Properties predicted by machine learning (not first-principles results)

Compound & Symmetry & Method & Estimated direct gap E$_g$^dir [eV] \\
\hline
Ag$_3$Sc$_3$ZrS$_8$ & R-3m, #166 & ML-HSE06 hybrid DFT & 2.19 \\
C$_8$H$_2$Cl$_5$N & P-3, #147 & ML-HSE06 hybrid DFT & 3.74 \\
Ba$_6$Mg$_2$HgCl$_4$O$_7$ & C2/c, #15 & ML-HSE06 hybrid DFT & 4.29 \\
gallium orthotantalate (GaTaO$_4$) & C2/m, #12 & ML-r2SCAN meta-GGA & 4.75 \\
C$_9$H$_{10}$BF$_3$N$_3$As & P2$_1$, #4 & ML-HSE06 hybrid DFT & 3.89 \\
Ge$_3$As$_4$O$_{12}$ & I-43d, #220 & ML-r2SCAN meta-GGA & 4.65 \\
Sc$_2$Te$_2$S & R-3m, #166 & ML-HSE06+D3 & 1.67 \\
CoMg$_2$GaO$_6$ & R3, #146 & ML-r2SCAN meta-GGA & 0.65 \\
Li$_2$SiSe$_3$ & Imm2, #44 & ML-HSE06 hybrid DFT & 1.97 \\
RbGeBrF$_2$ & P2$_1$/m, #11 & ML-r²SCAN+rVV10 & 3.93 \\
Sr$_3$GeO$_5$ & I4/mcm, #140 & ML-HSE06 hybrid DFT & 4.49 \\
Mg$_9$In$_6$Te$_8$S$_4$ & P-31m, #162 & ML-r²SCAN+rVV10 & 1.10 \\